Machine-learning estimates for materials that may not exist (not simulated directly)

formula, space group, system, method, remark, result
Pt(001)–δ-MoN-structured MoN(10−11) interface, -, -, ML-r2SCAN+rVV10, this method failed a lab check, work of interfacial separation per unit area 4.01 J m⁻²
FeAg2Sb4Mo, P4/nmm, -, ML-r2SCAN+rVV10, -, shear modulus 35.0 GPa
Hf2TeSe6, C2/m, interstitial hafnium, ML-HSE06, further charges may be stable, (0/+) thermodynamic transition level above the valence band edge 1.16 eV
Ag2GaBS4, I-4, -, ML-r2SCAN, -, shear modulus 22.1 GPa
non-crystalline Zn27.3Mg16.6Ga4.9O51.2, -, -, ML-r2SCAN, a learned potential made the glass, ε(0) 11.1
Bi2NiS5, C2/m, (110) surface, ML-r2SCAN+rVV10, -, work function Φ 5.04 eV
"amorphous iron-cobalt-tantalum-boron (47 at.% Fe, 16 at.% Co, 14 at.% Ta and 23 at.% B)", -, -, ML-r2SCAN, a learned potential made the glass; the modulus is about 15% above a fully relaxed glass's, modulus of elasticity 187 GPa
non-crystalline Sr16.9Al12.8Zr10.3Y1.2O58.7, -, -, ML-r2SCAN+rVV10, a learned potential made the glass, density (d) 4.29 g/cm^3
amorphous S85Al15 oxynitride with 36% N, -, -, an ML model of a learned potential, -, mass per unit volume 3.11 g/cm^3
amorphous Al38Ta36La26 oxide, -, -, ML-r2SCAN with HSE06's shift, a learned potential made the glass; this method failed a lab check, estimated E_Tauc 5.11 eV
"non-crystalline arsenic-tellurium-selenium (12 at.% As, 70 at.% Te and 18 at.% Se)", -, -, ML-r2SCAN+rVV10, a learned potential made the glass, density (d) 5.43 g/cm^3
Hg5O4S, R3m, -, ML-r2SCAN+rVV10, -, heat of formation -0.34 eV atom⁻¹